ML-r2SCAN+rVV10 with HSE06 band edges predicts that Fm-3m MgO(100) on I-42d CuGaSe2(101) has a valence band offset of MgO with respect to CuGaSe2 of -1.60 eV. ML-DFT (r2SCAN) gives ThAl2B2As12 (P4/mmm, no. 123) (absolute temperature 300 K) an isotope-pure lattice thermal conductivity (LTC) of 3.17 W m-1 K-1. ML-r2SCAN+rVV10 with HSE06 band edges predicts that a selenium-on-manganese antisite in manganese diselenide (P42/nmc, no. 137) (remark: further charges may be stable) has a (0/−) CTL above the VBM of 0.58 eV. ML-DFT (r2SCAN) predicts that Hf2Zr4Ga3IrAu2 (P4/mmm, no. 123) has a modulus of elasticity in shear of 52 GPa. ML-DFT (r2SCAN) predicts that a dilute solid solution of manganese in magnesium metal (P63/mmc, no. 194) has an E_sol relative to the pure solute element of 0.44 eV. ML-HSE06 with spin–orbit coupling gives the junction between In0.3125Ga0.6875As0.25Sb0.75 and AlSb on InP(001) (remark: this method failed a lab check) a valence band offset of In0.3125Ga0.6875As0.25Sb0.75 with respect to AlSb of 0.36 eV. ML-r2SCAN with hybrid band edges gives the a-Al0.5Dy0.5O1.29N0.14/In2AsP interface (remark: a learned potential made the glass; this method failed a lab check; 4f levels left out) a conduction band offset of Al0.5Dy0.5O1.29N0.14 with respect to In2AsP of 2.91 eV. ML-r2SCAN with HSE06 band edges gives LaRu2/ZnO(000-1) (remark: this method failed a lab check) a Schottky barrier height for electrons of 0.06 eV. ML-r2SCAN+rVV10 gives the calcium gold telluride Ca2AuTe (Cmcm, no. 63) a modulus of elasticity in shear of 23.0 GPa. ML-r2SCAN+rVV10 with HSE06 band edges gives the rhombohedral KDyS2(0001)/tetragonal CdGeAs2(101) heterojunction (remark: 4f levels left out) a valence band offset of KDyS2 with respect to CdGeAs2 of 0.15 eV. ML-r2SCAN+U gives Sr4Mn9FeAs11O44 (P212121, no. 19) an electron band mass of 1.23 m_e. ML-HSE06 with spin–orbit coupling predicts that the junction between In0.5625Ga0.4375As0.6875Sb0.3125 and AlGaSb (Al content 6.25%) on Al0.8125Ga0.1875Sb(001) (remark: this method failed a lab check) has a valence band offset of In0.5625Ga0.4375As0.6875Sb0.3125 with respect to Al0.0625Ga0.9375Sb of -0.21 eV. ML-HSE06 with spin–orbit coupling gives MgS0.3125Se0.6875/In0.625Al0.375As on InP(001) (remark: this method failed a lab check) a valence band offset of MgS0.3125Se0.6875 with respect to In0.625Al0.375As of -1.81 eV. ML-r2SCAN+rVV10 predicts that KCdAsP2 (Cm, no. 8) has an electron band mass of 0.43 m_e. ML-DFT (r2SCAN) gives a neutral oxygen vacancy defect in palladium gallium thorium oxide Pd17Ga5Th10O18 (I4/mmm, no. 139) (O-rich regime) an E_f of 5.21 eV. ML-r2SCAN+rVV10 with HSE06 band edges gives the Os(0001)/1L-MoSi2N4 contact (remark: this method failed a lab check) a Schottky barrier height for electrons of 0.99 eV. ML-r2SCAN+U predicts that Y4In4SeO7 (P63/mmc, no. 194) has a formation enthalpy of -2.59 eV atom⁻¹. ML-DFT (r2SCAN) predicts that the strontium tantalum nickel oxide Sr5Ta9Ni6O20 (P4mm, no. 99) has a formation enthalpy of -2.41 eV atom⁻¹. ML-hybrid DFT (HSE06) predicts that Cu2In2Si3As4Se4 (P-4, no. 81) has a formation enthalpy of -0.35 eV atom⁻¹. ML-r2SCAN+rVV10 gives Ag(001) on Mg-ended MgB2(0001) (aluminium diboride structure) (remark: this method failed a lab check) an interfacial work of separation of 2.24 J m⁻². ML-r2SCAN+rVV10 predicts that K6Sb2SeS7 (P61) has an electron band mass of 1.04 m_e. ML-hybrid DFT (HSE06) predicts that B9H12ClN (C2/m, no. 12) has an estimated Eg of 5.71 eV. ML-r2SCAN+rVV10 gives the rubidium sodium beryllium iodide RbNaBeI4 (P21/m, no. 11) a hole effective mass of 1.19 m_e. ML-r2SCAN with HSE06 band edges gives ScNiGa2/O-terminated diamond(110) (remark: this method failed a lab check) a Schottky barrier height for electrons of 3.85 eV. ML-r2SCAN+rVV10 gives Cmcm TiSi2(010) on Fm-3m Cu(111), fit 4 (remark: this method failed a lab check) an interfacial work of separation of 3.19 J m⁻². ML-r2SCAN+rVV10 with HSE06 band edges gives Si vacancy in Ga2SiTe (I-42d) (remark: further charges may be stable) a (0/−) CTL above the VBM of 0.31 eV. ML-RPBE predicts that the (011) surface of YbCa2Ga4 (Pm) has a RPBE adsorption energy of N of -0.51 eV. ML-DFT (r2SCAN) predicts that the (010) surface of Cu6SiO8 (Immm) has a surface formation energy of 0.87 J m⁻². ML-DFT (r2SCAN) gives the samarium yttrium gallium germanide SmY3Ga4Ge4 (P4/mmm, no. 123) (remark: 4f levels left out) an estimated Eg of 0.00 eV. ML-DFT (r2SCAN) gives a neutral oxygen vacancy defect in actinium molybdenum oxide Ac2Mo4O15 (P21/c, no. 14) (O-rich regime) an E_f of 4.08 eV. ML-hybrid DFT (HSE06) gives Li3Pb2PaS6 (C2/m) an estimated Eg of 2.43 eV. ML-DFT (r2SCAN) predicts that Fe-Ti-Al-Zr metallic glass (17 at.% Ti, 10 at.% Al and 9 at.% Zr, balance Fe) (remark: a learned potential made the glass; the modulus is about 15% above a fully relaxed glass's) has an E-modulus of 120 GPa.